| Crystal | Symmetry | Case | Theory | Remark | Result |
|---|---|---|---|---|---|
| interface between Pt₃Au and a-HfSiO₄ | - | - | ML-r2SCAN | a learned potential made the glass; this method failed a lab check | effective work function 5.4 eV |
| monoclinic B3 Cl1 O8 Si2 | C2/c, no. 15 | V_B migration, ion charge: 3, path: the easiest | ML-r²SCAN on a learned potential's paths | - | migration barrier 2.0 eV |
| Fe5Be | F222 | neutral Be vacancy, Be-rich | ML-r2SCAN | - | formation energy 1.8 eV |
| film of MgLa on ZnO (101̄0) | - | - | ML-r²SCAN with HSE06 band edges | this method failed a lab check | electron barrier -0.2 eV |
| interface between crystalline NbZrN₂ and a-ZrO₂ | - | - | ML-r2SCAN | a learned potential made the glass; this method failed a lab check | effective work function 3.5 eV |
| triclinic Mo2 Se9 | P1̄, no. 2 | (101̄) slab, from the bulk band edges | ML-HSE06 | - | ionization energy 5.4 eV |
| Pm-3m BaZrO3(100) on P63mc CdS(10-10) | - | - | ML-r²SCAN+rVV10 with HSE06 band edges | - | valence offset (film less substrate) -1.1 eV |
| Zr3Ta2Ga3 | P63/mcm | (11-22) surface | ML-r2SCAN | - | surface energy 2.2 J/m2 |
| interface between crystalline RuW and a-SiO₂ | - | - | ML-r2SCAN | a learned potential made the glass; this method failed a lab check | effective work function 4.4 eV |
| tetragonal Ga1 N1 Ti1 | I4mm, no. 107 | (110) slab | ML-r2SCAN | - | work function 3.5 eV |
| hexagonal Ga6 Ge3 Pr2 | P6̄2m, no. 189 | V_Ga[0] center, Ga-rich | ML-r2SCAN | - | formation energy -0.2 eV |
| amorphous Zn75Ca15Ga10 oxide | - | - | ML-r²SCAN+rVV10 | a learned potential made the glass | Young's modulus 85 GPa |
| tetragonal Ag1 Pd3 Te4 | P4₂/m, no. 84 | V_Te[0] center, Te-rich | ML-r2SCAN | - | formation energy 1.8 eV |
| amorphous Si₀.₆₃B₀.₂₈Zn₀.₀₉O₁.₇₇ | - | - | ML-r2SCAN | a learned potential made the glass | static dielectric constant 4.2 |
| junction between InAs and GaAs on a (001) InAs substrate | - | - | ML-HSE06 + spin-orbit coupling | this method failed a lab check | electron barrier from the first layer into the second 0.2 eV |
| Hf3GeO8 | P-43m | P on Ge's site, in the growth that favours it most | ML-r²SCAN with HSE06 band edges | further charges may be stable | formation energy with Fermi level in mid gap 0.1 eV |
| trigonal Bi4 Hf1 S8 | P3̄1m, no. 162 | - | ML-HSE06 | - | predicted band gap 1.8 eV |
| junction between InₓAl₁₋ₓP (x = 0.375) and ZnₓCd₁₋ₓSe (x = 0.875) on a (110) GaAs substrate | - | - | ML-HSE06 + spin-orbit coupling | this method failed a lab check | electron barrier from the first layer into the second -0.2 eV |
| junction between GaAs₁₋ₓPₓ (x = 0.5625) and CdₓMg₁₋ₓS (x = 0.0625) on a (110) InAs substrate | - | - | ML-HSE06 + spin-orbit coupling | this method failed a lab check | hole barrier from the first layer into the second 2.0 eV |
| trigonal Cd12 Ga1 Hg3 Mg16 | P3̄1m, no. 162 | - | ML-r2SCAN | - | formation energy -0.1 eV/atom |
| rhombohedral Ca2 F2 O1 | R3̄m, no. 166 | - | ML-r²SCAN+rVV10 | - | bulk modulus 74 GPa |
| Th4Ta2Mn6C9 | Pmma | - | ML-r²SCAN, quasi-harmonic to first order | - | mean linear thermal expansion at 300 K by r2SCAN 7 10⁻⁶/K |
| a-Zr₀.₆Si₀.₄O₂/Ga₂AsSb gate stack | - | - | ML-r²SCAN with hybrid band edges | a learned potential made the glass; this method failed a lab check | electron barrier 2.6 eV |
| tetragonal Be1 S2 Zn1 | I4̄2d, no. 122 | V_S[0] center, S-rich | ML-r2SCAN | - | formation energy 4.2 eV |
| monoclinic F11 Ga1 Ge3 In2 | C2/c, no. 15 | - | ML-r2SCAN | without LO-TO splitting | highest zone-center phonon frequency 579 cm-1 |
| Mo2NiTa2 | Immm | (112) surface | ML-BEEF-vdW, on RPBE's structures | - | adsorption energy of H by BEEF-vdW -0.8 eV |
| orthorhombic Na1 Nb2 O12 Sb4 | Immm, no. 71 | - | ML-r2SCAN | - | predicted band gap 0.0 eV |
| orthorhombic Fe1 Mg2 O3 | Immm, no. 71 | (001) slab, from the bulk band edges | ML-r²SCAN+U | - | ionization energy 3.7 eV |
| trigonal Ca2 Cu5 Mo1 Ni11 V3 | P3m1, no. 156 | - | ML-r²SCAN+rVV10 | - | formation energy -0.1 eV/atom |
| hexagonal Hf₂S (101̄0)/monoclinic Lu₂Si₂O₇ (110) interface | - | - | ML-r²SCAN+rVV10 with HSE06 band edges | this method failed a lab check | electron barrier 1.7 eV |
| trigonal In2 Se1 Y1 | P3̄m1, no. 164 | V_Se[0] center, Se-rich | ML-r²SCAN+rVV10 | - | formation energy 3.8 eV |
| Al2TeS2 | Cc | Te on Al's site | ML-DD-RSH-CAM | further charges may be stable | transition level above valence band (+1/0) 1.3 eV |